# Learned estimates of DFT results for possibly hypothetical materials (not simulated directly)

Within an ML model of the study of adsorption in HSE06 (starting from r2SCAN's structures), the (10-12) facet of HfHg2Cr6C3 (space group #194) is found to have an adsorption energy of H by HSE06 of -0.90 eV.
Within ML-RPBE, the (100) facet of Mg2GeSiAs4 (space group #82) is found to have an adsorption energy of O by RPBE of -0.84 eV.
Within ML-RPBE, the (010) facet of Zr3As2Te2 (space group #65) is found to have an adsorption energy of N by RPBE of 0.68 eV.
Within ML-BEEF-vdW, on RPBE's structures, the (100) facet of Ta3ScN4 (space group #221) is found to have an adsorption energy of O by BEEF-vdW of -1.55 eV.
The (0001) facet of Ga3NiCa (space group #194) was studied in ML-RPBE, where its adsorption energy of C by RPBE equals 3.06 eV.
Within an ML model of the study of adsorption in HSE06+D4 (starting from r2SCAN+rVV10's structures), the (10-12) facet of Zr5BBi3 (space group #193) is found to have an adsorption energy of CO by HSE06+D4 of -2.71 eV.
The (110) facet of PdCu14Mn (space group #55) was studied in an ML model of the study of adsorption in HSE06+D4 (starting from r2SCAN's structures), where its adsorption energy of S by HSE06+D4 equals -1.84 eV.
The (001) surface of AgAuS2 (space group P21/c) was studied in ML-RPBE, where its adsorption energy of CO by RPBE equals -0.15 eV.
Within an ML model of the study of adsorption in HSE06+D4 (starting from r2SCAN's structures), the (011) facet of Li4O3 (space group #6) is found to have an adsorption energy of CO by HSE06+D4 of -1.00 eV.
The (331) surface of MoIn31P32 (space group P-43m) was studied in ML-r2SCAN, where its adsorption energy of H by r2SCAN equals -0.45 eV.
The (001) surface of Sr2AuSn6 (space group Amm2) was studied in ML-r2SCAN, where its adsorption energy of NH3 by r2SCAN equals -0.82 eV.
Within an ML model of the study of adsorption in HSE06 (starting from r2SCAN's structures), the (10-12) facet of Sn4MgC2N3 (space group #194) is found to have an adsorption energy of H by HSE06 of -1.08 eV.
The (130) facet of SnSc4N2 (space group #63) was studied in ML-r2SCAN, where its adsorption energy of NH3 by r2SCAN equals -1.31 eV.
The (112) surface of Pt6AlSn (space group P4/mmm) was studied in ML-RPBE, where its adsorption energy of O by RPBE equals 0.76 eV.
Within ML-RPBE, the (001) facet of Sn6Ni6Ru5Na (space group #11) is found to have an adsorption energy of H by RPBE of -0.31 eV.
Within ML-r2SCAN, the (011) facet of MnVTa (space group #74) is found to have an adsorption energy of OH by r2SCAN of -2.29 eV.
The (0001) facet of Ta3Pd (space group #164) was studied in ML-RPBE, where its adsorption energy of O by RPBE equals -0.18 eV.
The (01-11) surface of Ni2Ga3 (space group P-3m1) was studied in an ML model of the study of adsorption in HSE06 (starting from r2SCAN's structures), where its adsorption energy of OH by HSE06 equals -0.13 eV.
The (102) facet of HfMgAc2Cl6 (space group #14) was studied in an ML model of the study of adsorption in HSE06+D4 (starting from r2SCAN+rVV10's structures), where its adsorption energy of CO by HSE06+D4 equals -1.60 eV.
The (201) facet of Ag4YCa (space group #65) was studied in ML-RPBE, where its adsorption energy of C by RPBE equals 3.15 eV.
Within ML-r2SCAN, the (210) facet of ZrNbP (space group #62) is found to have an adsorption energy of H2O by r2SCAN of -1.19 eV.
Within an ML model of the study of adsorption in HSE06 (starting from r2SCAN's structures), the (331) facet of Heusler AlCrFe2 is found to have an adsorption energy of CO by HSE06 of -2.20 eV.
The (001) facet of ordered AuGe0.75Si0.25 (space group #139) was studied in ML-BEEF-vdW, on RPBE's structures, where its adsorption energy of CO by BEEF-vdW equals -0.18 eV.
Within ML-BEEF-vdW, on RPBE's structures, the (100) facet of Pt6Ni5As (space group #71) is found to have an adsorption energy of CO by BEEF-vdW of -1.54 eV.